Estimated by a model fitted to DFT

surrogate r²SCAN+rVV10 run on CdSe (111)A (F-43m) on CdS (0001)B (P63mc) finished: separation work = 1.3 J/m²
surrogate r²SCAN+rVV10 run on VP (10-10) (P63/mmc) on Th (111) (Fm-3m) finished: separation work = 2.8 J/m²
surrogate r²SCAN+rVV10 run on Al (111) on TiSi2 (111) (C54 type) (remark: this method has passed no lab check, and failed one on pairs that react) finished: ideal work of separation (W_sep) = 1.8 J/m²
surrogate r²SCAN+rVV10 run on P-4m2 InGaP2(100) [zincblende (110)] on Pnma Sb2Se3(100) finished: separation work = 0.4 J/m²
surrogate r²SCAN+rVV10 run on Hf (10-10) (P63/mmc) on ZrO2 (100) (Pca21) (remark: this method failed a lab check: work of separation) finished: separation work = 2.6 J/m²
surrogate r²SCAN+rVV10 run on Fe (110) on CuAl2-type Ta2B (101) (remark: this method has passed no lab check, and failed one on pairs that react) finished: ideal work of separation (W_sep) = 4.8 J/m²
surrogate r²SCAN+rVV10 run on WC (11-20) (P-6m2) on BaNb4O6 (001) (P4/mmm) finished: separation work = 2 J/m²
surrogate r²SCAN+rVV10 run on SrPd5 (10-10) (P6/mmm) on TlInSe2 (211) (I4/mcm) (remark: this method failed a lab check: work of separation) finished: separation work = 1.9 J/m²